# Learned estimates of DFT results for known or invented materials

When Ba6AsP2S in P21/c is calculated with ML-r²SCAN+rVV10, the rms Fermi velocity is 1.78 ×10⁵ m/s.

We ran ML-r²SCAN+rVV10 on Gd6Pb2SbTe3 in Pmma and found that its rms Fermi velocity is 5.31 ×10⁵ m/s.

We ran ML-DFT-r2SCAN on Ta6Co16Si7 in Fm-3m and found that its rms Fermi velocity is 1.40 ×10⁵ m/s.

We ran ML-DFT-r2SCAN on InK4N in Cmcm and found that its rms Fermi velocity is 3.18 ×10⁵ m/s.

When MnSr6 in P4/mmm is calculated with ML-DFT-r2SCAN, the rms Fermi velocity is 3.25 ×10⁵ m/s.

We ran ML-DFT-r2SCAN on Ca6Ag5Bi in Immm and found that its rms Fermi velocity is 5.00 ×10⁵ m/s.

When Sr3Al2Sn4 in C2/m is calculated with ML-DFT-r2SCAN, the rms Fermi velocity is 4.04 ×10⁵ m/s.

When Y10GeSb8Se in P4/mmm is calculated with ML-r²SCAN+rVV10, the rms Fermi velocity is 6.90 ×10⁵ m/s.

When PtBi2Zn4Mg2 in R3 is calculated with ML-DFT-r2SCAN, the rms Fermi velocity is 6.34 ×10⁵ m/s.

When CeAsSe in I4/mmm is calculated with ML-DFT-r2SCAN, the rms Fermi velocity is 3.35 ×10⁵ m/s.

When AlGaZnHf in Pmmm is calculated with ML-DFT-r2SCAN, the rms Fermi velocity is 9.8 ×10⁵ m/s.

When SnGa7Zn6Sr3K11 in R-3m is calculated with ML-r²SCAN+rVV10, the rms Fermi velocity is 2.89 ×10⁵ m/s.